Note: every value here is a machine-learned estimate of the named method's result; none was calculated or measured. Some random noise has been added.

If you need the neutral binding energy (referenced to the two isolated neutral defects, positive if pairing is favoured) for the Pd_i defect and an extra Zr atom between lattice sites side by side in SiGe, ordered as zinc blende (the real alloy is random), ML-estimated HSE06 gives 1.36 eV.
If ML-estimated HSE06 is used for the Y_Ge substitutional defect immediately neighbouring an extra Pt atom between lattice sites in SiGe, ordered as zinc blende (the real alloy is random), the resulting neutral-pair binding energy (positive when the pair is more stable than its separate neutral parts) is 3.2 eV.
For a single As atom replacing Ge adjacent to an interstitial Zr atom in SiGe (F-43m), the ML-estimated HSE06 neutral binding energy (referenced to the two isolated neutral defects, positive if pairing is favoured) is 0.40 eV.
The ML-estimated HSE06 number for the attachment energy (one extra neutral interstitial joining a neutral cluster, positive if bound) of an extra F atom between lattice sites added to the vacancy-dopant cluster S3V in Ge (Fd-3m) is 2.4 eV.
The interstitial trapping energy that ML-estimated HSE06 assigns to the Ti interstitial held at the dopant-decorated vacancy S4V in Ge (Fd-3m) (remark: all defects neutral) is 2.4 eV.
Using ML-estimated HSE06, we find that the binding energy of the added interstitial for a single AsV defect in Si (Fd-3m) with the Mn_i defect attached (remark: all defects neutral) is 3.2 eV.
The table lists the ML-estimated HSE06 association energy (energy released on pairing, with all species neutral) for the nearest-neighbour pair of B on the Si sublattice and one W atom in place of a host Si atom in SiGe, ordered as zinc blende (the real alloy is random) as about 0.5 eV.
For reference, the ML-estimated HSE06 interstitial detachment energy (cost of moving the added interstitial far from the cluster, all species neutral) for the defect in germanium made by adding the W interstitial to a monovacancy with one Te substituted in its first shell is 2.42 eV.
The ML-estimated HSE06 result for the neutral binding energy (referenced to the two isolated neutral defects, positive if pairing is favoured) of substitutional S on the Si site with W occupying one Si site as its nearest neighbour in SiGe (F-43m) is 2.22 eV.
The predicted pair binding strength (energy by which the neutral pair lies below its separate neutral constituents) for a pair of adjacent defects in Ge (Fd-3m) comprising a vacant lattice site and La substituting for Ge, using ML-estimated HSE06, is 2.97 eV.
As for a pair of adjacent defects in silicon comprising C at a site normally held by Si and Ba on a host lattice site, the binding energy (cost of moving the two defects far apart, all species neutral) with ML-estimated HSE06 comes out at about 1.2 eV.
Entry for a complex of H substituting for Si and F at an interstitial site at nearest-neighbour separation in SiGe, ordered as zinc blende (the real alloy is random): ML-estimated HSE06 complex binding energy (sum of the two neutral formation energies minus that of the neutral pair) = about 1.9 eV.
In the ML-estimated HSE06 description of a defect pair in germanium with a single Au atom replacing Ge next to Cd substituting for Ge, the defect binding energy (pair and separate parts all uncharged, positive means bound) is 1.1 eV.
Using ML-estimated HSE06, we find that the complex binding energy (sum of the two neutral formation energies minus that of the neutral pair) for Ag at a site normally held by Ge immediately neighbouring the N_i defect in SiGe, ordered as zinc blende (the real alloy is random) is about 1.2 eV.
Density functional theory with ML-estimated HSE06 puts the defect-defect binding energy for vanadium occupying one Ge site in the first coordination shell of an interstitial F atom in SiGe, ordered as zinc blende (the real alloy is random) (remark: all defects neutral) at about 1.9 eV.
Applied to a pair of adjacent defects in SiGe (F-43m) comprising substitutional Ag on the Si site and one Li atom in place of a host Ge atom (remark: all defects neutral), ML-estimated HSE06 gives the defect-pair binding energy as about 1.4 eV.
For a vacant site bordered by three Si in substitutional positions in germanium after capturing H at an interstitial site (remark: all defects neutral), we find the ML-estimated HSE06 interstitial-to-cluster binding energy to be 2.2 eV.
Result for a monovacancy with two Te and one Sn substituted in its first shell in Si (Fd-3m) (remark: all defects neutral), ML-estimated HSE06 level, cumulative binding energy: 6.4 eV.
